Estimates for ideal, clean interfaces

{"formula": "PtSn(10-10) on PrMg(100)", "xc": "ML-estimated r²SCAN+rVV10", "work of separation [J m⁻²]": 2.6}